Task: estimate the ML-DFT-r2SCAN result for a ScAu contact to diamond(111).
Answer: interface energy 2.5 J/m²